1. trigonal RaCoO2 (space group P3121, trigonal): ML-r2SCAN+U hole mass 7 m_e